Machine-learning estimates for materials that may not exist

When the Mg-Zn-Cu-Mo compound Mg7Zn2Cu2Mo (C2/m, #12) is calculated with ML-DFT (r2SCAN), the g(EF) is 0.359 per eV per atom. We ran ML-DFT (r2SCAN) on the Zr-Mg-Pd compound Zr5Mg4Pd (P4/mmm, #123) and found that its g(EF) is 0.609 per eV per atom. When the In-Cu-Mg compound InCu5Mg6 (P1, #1) is calculated with ML-DFT (r2SCAN), the g(EF) is 0.263 per eV per atom. When NaV5Cl12 (C2/m) is calculated with ML-r²SCAN+U+rVV10, the g(EF) is 0.355 per eV per atom. When the Gd-Al-Ni-Ru compound Gd7Al18Ni7Ru (Ibam, #72) is calculated with ML-DFT (r2SCAN), the g(EF) is 0.408 per eV per atom. When the V-Ag compound V3Ag (Cmcm, #63) is calculated with ML-DFT (r2SCAN), the g(EF) is 0.83 per eV per atom. When the Y-Pd-Zn-Ga compound Y2Pd3ZnGa4 (P-4m2, #115) is calculated with ML-DFT (r2SCAN), the g(EF) is 0.534 per eV per atom. When CoAsBi (Pmn21) is calculated with ML-DFT (r2SCAN), the g(EF) is 0.329 per eV per atom.